Surrogate-model predictions

surrogate hybrid DFT (HSE06) gives an In–Mn defect pair (In_Si–Mn_i) in diamond cubic Si a binding energy (positive if they attract) (In_Si(-1) + Mn_i(+1) → In_Si–Mn_i(0)) of 0.71 eV. ML-hybrid DFT (HSE06) gives an In–La defect pair (In_Hf–La_Hf) in polar orthorhombic HfO2 (space group Pca21, #29) a binding energy (positive if they attract) (between neutral defects) of 0.91 eV. ML-estimated hybrid DFT (HSE06) predicts that Sn on Al's site next to interstitial Be in α-Al2O3 (space group R-3c) has a binding energy (positive if they attract) (Sn_Al(+1) + Be_i(+2) → Sn_Al–Be_i(+3)) of -0.87 eV. estimated hybrid DFT (HSE06) predicts that F on O's site next to Y on Zn's site in wurtzite ZnO (space group P63mc) has a binding energy (positive if they attract) (between neutral defects) of -0.54 eV. surrogate hybrid DFT (HSE06) gives a P–O defect pair (P_La–O_i) in hexagonal La2O3 (space group P-3m1, #164) a binding energy (positive if they attract) (Fermi level at mid-gap) of 1.41 eV. surrogate hybrid DFT (HSE06) predicts that Ca on Ga's site next to Mg on Ga's site in β-Ga2O3 (space group C2/m) has a binding energy (positive if they attract) (between neutral defects) of 0.55 eV. estimated hybrid DFT (HSE06) predicts that a Cu–La defect pair (Cu_Ge–La_Si) in zinc-blende SiGe (space group F-43m, #216) (ordered alloy phase) has a binding energy (positive if they attract) (Cu_Ge(-1) + La_Si(-1) → Cu_Ge–La_Si(-2)) of 1.01 eV. ML-estimated hybrid DFT (HSE06) predicts that the H interstitial paired with the vanadium interstitial in wurtzite BeO has a binding energy (positive if they attract) (Fermi level at the valence band's top) of -1.86 eV. estimated hybrid DFT (HSE06) predicts that Al on Si's site next to Nb on C's site in 3C-SiC (space group F-43m) has a binding energy (positive if they attract) (between neutral defects) of 2.69 eV. ML-estimated hybrid DFT (HSE06) gives a Sb–Sc defect pair (Sb_Al–Sc_Al) in wurtzite AlN a binding energy (positive if they attract) (Fermi level at mid-gap) of 0.02 eV. ML-estimated hybrid DFT (HSE06) gives F on O's site next to W on Ti's site in rutile TiO2 (space group P42/mnm) a binding energy (positive if they attract) (between neutral defects) of 0.01 eV. estimated hybrid DFT (HSE06) predicts that a C–Mn defect pair (C_i–Mn_i) in cubic Sc2O3 (space group Ia-3, #206) has a binding energy (positive if they attract) (C_i(+4) + Mn_i(+3) → C_i–Mn_i(+7)) of -2.2 eV. ML-hybrid DFT (HSE06) gives a Si–Ni defect pair (Si_As–Ni_i) in CuAu-I ordered InGaAs2 (space group P-4m2, #115) (ordered alloy phase) a binding energy (positive if they attract) (Si_As(-1) + Ni_i(+2) → Si_As–Ni_i(+1)) of 0.84 eV. ML-hybrid DFT (HSE06) predicts that a Ga–Na defect pair (Ga_As–Na_Ga) in zinc-blende GaAs has a binding energy (positive if they attract) (between neutral defects) of 1.44 eV. surrogate hybrid DFT (HSE06) predicts that Ga on B's site next to interstitial Na in h-BN (space group P63/mmc) has a binding energy (positive if they attract) (Ga_B(0) + Na_i(-1) → Ga_B–Na_i(-1)) of 3.25 eV. estimated hybrid DFT (HSE06) gives a N–Se defect pair (N_C–Se_C) in C (space group Fd-3m, #227) a binding energy (positive if they attract) (Fermi level at mid-gap) of 2.21 eV. ML-predicted hybrid DFT (HSE06) gives a Ta–Ta defect pair (Ta_Hf–Ta_Zr) in HfZrO4 (space group Pc, #7) (ordered alloy phase) a binding energy (positive if they attract) (Ta_Hf(0) + Ta_Zr(0) → Ta_Hf–Ta_Zr(0)) of 0.37 eV. surrogate hybrid DFT (HSE06) predicts that a N–Mn defect pair (N_P–Mn_i) in zinc-blende InP has a binding energy (positive if they attract) (Fermi level at the valence band's top) of 0.24 eV. ML-predicted hybrid DFT (HSE06) gives a Ca–K defect pair (Ca_Ga–K_i) in wurtzite GaN (space group P63mc, #186) a binding energy (positive if they attract) (between neutral defects) of 3.35 eV. ML-predicted hybrid DFT (HSE06) predicts that F on O's site next to interstitial N in monoclinic ZrO2 (space group P21/c) has a binding energy (positive if they attract) (between neutral defects) of 3 eV. ML-predicted hybrid DFT (HSE06) gives a Re–O defect pair (Re_W–O_i) in 2H-WS2 (space group P63/mmc, #194) a binding energy (positive if they attract) (Fermi level at the valence band's top) of 0.19 eV. estimated hybrid DFT (HSE06) gives a Li–O defect pair (Li_i–O_i) in B3 AlAs a binding energy (positive if they attract) (Fermi level at the valence band's top) of 0.3 eV. ML-hybrid DFT (HSE06) gives Hf on Ga's site next to W on In's site in InGaZnO4 (space group P2/m) (an ordered alloy) a binding energy (positive if they attract) (Hf_Ga(+1) + W_In(+2) → Hf_Ga–W_In(+3)) of -0.4 eV. ML-hybrid DFT (HSE06) predicts that a C–Hf defect pair (C_Ge–Hf_Ge) in alpha-quartz GeO2 (space group P3121, #152) has a binding energy (positive if they attract) (C_Ge(0) + Hf_Ge(0) → C_Ge–Hf_Ge(0)) of 0.51 eV. ML-predicted hybrid DFT (HSE06) gives a B–Se defect pair (B_Ga–Se_P) in zinc-blende GaP a binding energy (positive if they attract) (Fermi level at the conduction band's bottom) of -0.02 eV. ML-estimated hybrid DFT (HSE06) gives a Cd–vacancy defect pair (Cd_Si–V_N) in beta-Si3N4 a binding energy (positive if they attract) (Cd_Si(-2) + v_N(-1) → Cd_Si–v_N(-3)) of 0.38 eV. ML-estimated hybrid DFT (HSE06) gives a Cu–Cu defect pair (Cu_i–Cu_i) in diamond-cubic Ge a binding energy (positive if they attract) (between neutral defects) of 0.05 eV. ML-predicted hybrid DFT (HSE06) predicts that Nb on Si's site next to Zr on Si's site in α-quartz SiO2 (space group P3221) has a binding energy (positive if they attract) (Fermi level at mid-gap) of 0.13 eV.